crystal; symmetry; method; static εr
EuCuSF; P4/nmm, #129; ML-r2SCAN; 14.3
Lu2MgO4; Cmcm, #63; ML-r2SCAN and r2SCAN+rVV10; 24.3
Sr4SeS3; C2/m, #12; ML-r2SCAN and r2SCAN+rVV10; 10.4
Ba9Te2H3I3O16; P-1, #2; ML-r2SCAN+rVV10 and HSE06; 13.6
baria; P63/mmc, #194; ML-r2SCAN; 25.0
NaNdO2; I41/amd, #141; ML-r2SCAN; 18.4
SrCd5O6; C2/m, #12; ML-r2SCAN and r2SCAN+rVV10; 20.1
Sr2BaTe3; P-3m1, #164; ML-r2SCAN and r2SCAN+rVV10; 10.6
KAl4CuB4O12; P-1; ML-B3LYP; 5.34
Ba5(BO3)3Br; C2221, #20; ML-r2SCAN; 12.1
Ga4AsP3; P-43m, #215; ML-r2SCAN; 11.9
PdMoO4; C2/c, #15; ML-r2SCAN+U and HSE06; 6.29